Machine-learning estimates, not calculations

estimated HSE06 gives Zn substituting for In immediately neighbouring Fe occupying one Ga site in CuAu-type InGaAs2 (an ordered alloy) an energy released by the reaction Fe_Ga(0) + Zn_In(-1) + h⁺ → Fe_Ga–Zn_In(0) of 0.17 eV. ML-HSE06 predicts that substitutional Ti on the Ga site paired with a vacancy on the P sublattice at nearest-neighbour distance in zinc-blende GaP has a binding energy for Ti_Ga(0) + v_P(-1) → Ti_Ga–v_P(-1) of 0.95 eV. estimated HSE06 predicts that B on Hf's site next to a vacancy of Hf in HfO2 [Pca21] has an association energy for B_Hf(0) + v_Hf(0) → B_Hf–v_Hf(0) of 1.37 eV. ML-estimated HSE06 predicts that As on N's site next to Cl on N's site in wurtzite GaN [P63mc] has a binding energy (positive if they attract) (As_N(0) + Cl_N(0) → As_N–Cl_N(0)) of 0.15 eV. ML-HSE06 predicts that the nearest-neighbour pair of W substituting for B and substitutional Ga on the B site in cubic BN has a binding energy of the +1 complex of 0.16 eV. ML-predicted HSE06 predicts that a nickel interstitial beside aluminum substituting for silicon in 4H-SiC has a binding energy (attraction positive) for Al_Si(-1) + Ni_i(0) → Al_Si–Ni_i(-1) of 0.26 eV. ML-predicted HSE06 gives the nearest-neighbour configuration of the Cd_Al substitutional defect and the Mg_Al substitutional defect in wurtzite AlN a stabilization energy of the pair in Cd_Al(-1) + Mg_Al(-1) → Cd_Al–Mg_Al(-2) of -0.6 eV. surrogate HSE06 predicts that a vacancy on the P site beside a F atom occupying a P site in zinc-blende InP has a fixed-charge binding energy for F_P(0) + v_P(-1) → F_P–v_P(-1) of 0.75 eV. estimated HSE06 predicts that Cu on Si's site next to Ge on Si's site in α-quartz SiO2 [P3221] has a binding energy of the pair in charge state 0 of 0.26 eV. ML-predicted HSE06 gives Cu on Si's site next to interstitial Li in Si-I an equilibrium binding energy at the conduction band's bottom of 1.2 eV. ML-predicted HSE06 predicts that Ni on Be's site next to interstitial H in wurtzite BeO has a binding energy of the complex formed via Ni_Be(-1) + H_i(+1) → Ni_Be–H_i(0) of 1.83 eV. ML-HSE06 gives an extra Cu atom between lattice sites and one K atom in an interstitial position on neighbouring sites in monoclinic ZrO2 a binding energy with pair and constituents neutral of 1.2 eV.